# Machine-learning estimates for known or invented materials

At the ML-RPBE level, the (105) face of Ca2Au4InAl3 [P-4m2] shows an adsorption energy of atomic nitrogen at the GGA-RPBE level of -0.44 eV. According to ML-r2SCAN, the (40-1) surface of Lu6SeS4 [C2/m] has an adsorption energy of OOH calculated with the r²SCAN functional of 1.48 eV.